A fitted model's guesses for materials that may not exist (not first-principles results):

Within ML-r²SCAN+rVV10, a-Si20.5B16.8O55.8N6.9 (remark: a learned potential made the glass) is found to have a modulus of elasticity of 54 GPa.